1. S (0001) [R-3, #148]: ML-r²SCAN+rVV10 valence band maximum below the vacuum level 5.92 eV
2. a-(ZnO)0.876(In2O3)0.079(P2O5)0.045: ML-r²SCAN+rVV10 (remark: a learned potential made the glass) formation energy per atom (E_form) -1.73 eV/atom